Neural-network predictions for materials that may not exist (not first-principles results)

ML-DFT (r2SCAN) run on a-La0.38Si0.37Al0.14Ta0.11O1.795 (remark: a learned potential made the glass) finished: formation energy = -3.3 eV/atom
ML-DFT (r2SCAN) run on amorphous Al42Mg42Si16 oxide (remark: a learned potential made the glass) finished: formation energy = -3.0 eV/atom
ML-r2SCAN+D3 run on a-Ge0.19As0.15S0.66 (remark: a learned potential made the glass) finished: formation energy = -0.2 eV/atom
ML-r2SCAN+D3 run on amorphous Se7Si8S85 (remark: a learned potential made the glass) finished: formation energy = -0.1 eV/atom
ML-r2SCAN+D3 run on a-Sb0.26Te0.63Se0.11 (remark: a learned potential made the glass) finished: formation energy = 0.0 eV/atom
ML-DFT (r2SCAN) run on a-SiTaYOxNy (Si:Ta:Y = 44:33:23, O:N = 75:25) (remark: a learned potential made the glass) finished: formation energy = -2.6 eV/atom
ML-r2SCAN+D3 run on a-Ge0.17Sb0.15S0.68 (remark: a learned potential made the glass) finished: formation energy = -0.2 eV/atom
ML-DFT (r2SCAN) run on amorphous 98SiO2·2La2O3 (remark: a learned potential made the glass) finished: formation energy = -3.0 eV/atom
ML-DFT (r2SCAN) run on a-Si0.81La0.15Mg0.04O1.885 (remark: a learned potential made the glass) finished: formation energy = -3.0 eV/atom
ML-DFT (r2SCAN) run on amorphous Si82Y18 oxynitride with 20% N (remark: a learned potential made the glass) finished: formation energy = -2.6 eV/atom
ML-r2SCAN+D3 run on a-Ge0.06As0.1Te0.7Se0.14 (remark: a learned potential made the glass) finished: formation energy = 0.1 eV/atom
ML-r2SCAN+D3 run on a-Ga0.47Si0.07Sb0.13Te0.17S0.16 (remark: a learned potential made the glass) finished: formation energy = -0.2 eV/atom
ML-DFT (r2SCAN) run on a-SiAlYOxNy (Si:Al:Y = 66:22:12, O:N = 76:24) (remark: a learned potential made the glass) finished: formation energy = -2.5 eV/atom
ML-DFT (r2SCAN) run on a-AlSrTaOxNy (Al:Sr:Ta = 84:10:6, O:N = 89:11) (remark: a learned potential made the glass) finished: formation energy = -2.9 eV/atom
ML-DFT (r2SCAN) run on a-SiYOxNy (Si:Y = 79:21, O:N = 60:40) (remark: a learned potential made the glass) finished: formation energy = -2.3 eV/atom
ML-r2SCAN+D3 run on a-Ga0.11Si0.05As0.39Te0.14Se0.31 (remark: a learned potential made the glass) finished: formation energy = -0.1 eV/atom
ML-DFT (r2SCAN) run on amorphous Sb42Al32La26 oxide (remark: a learned potential made the glass) finished: formation energy = -2.7 eV/atom
ML-DFT (r2SCAN) run on amorphous La47Al29Si24 oxide (remark: a learned potential made the glass) finished: formation energy = -3.4 eV/atom
ML-DFT (r2SCAN) run on a-LaSiScOxNy (La:Si:Sc = 53:33:14, O:N = 70:30) (remark: a learned potential made the glass) finished: formation energy = -2.8 eV/atom
ML-DFT (r2SCAN) run on amorphous S84Mg16 oxide (remark: a learned potential made the glass) finished: formation energy = -2.1 eV/atom
ML-DFT (r2SCAN) run on a-Si0.42Al0.33Y0.25O1.71 (remark: a learned potential made the glass) finished: formation energy = -3.2 eV/atom
ML-DFT (r2SCAN) run on amorphous Si90Fe10 oxide (remark: a learned potential made the glass) finished: formation energy = -2.9 eV/atom
ML-r2SCAN+D3 run on a-Si0.17As0.3S0.53 (remark: a learned potential made the glass) finished: formation energy = -0.3 eV/atom
ML-r2SCAN+D3 run on a-Sb0.38Te0.19Se0.43 (remark: a learned potential made the glass) finished: formation energy = -0.1 eV/atom
ML-r2SCAN+D3 run on a-As0.22Sb0.17Te0.43S0.18 (remark: a learned potential made the glass) finished: formation energy = 0.0 eV/atom
ML-DFT (r2SCAN) run on amorphous Si74Y18Sc8 oxynitride with 7% N (remark: a learned potential made the glass) finished: formation energy = -3.0 eV/atom
ML-DFT (r2SCAN) run on amorphous Ge71Ta29 oxynitride with 6% N (remark: a learned potential made the glass) finished: formation energy = -2.3 eV/atom
ML-r2SCAN+D3 run on a-Ge0.38As0.05Sb0.36S0.21 (remark: a learned potential made the glass) finished: formation energy = 0.0 eV/atom
ML-DFT (r2SCAN) run on amorphous La38As35Y27 oxide (remark: a learned potential made the glass) finished: formation energy = -3.1 eV/atom
ML-DFT (r2SCAN) run on amorphous Ga73Ti27 oxide (remark: a learned potential made the glass) finished: formation energy = -2.5 eV/atom
ML-r2SCAN+D3 run on amorphous Ga19Te81 (remark: a learned potential made the glass) finished: formation energy = -0.1 eV/atom
ML-DFT (r2SCAN) run on amorphous Te75Ti25 oxide (remark: a learned potential made the glass) finished: formation energy = -1.7 eV/atom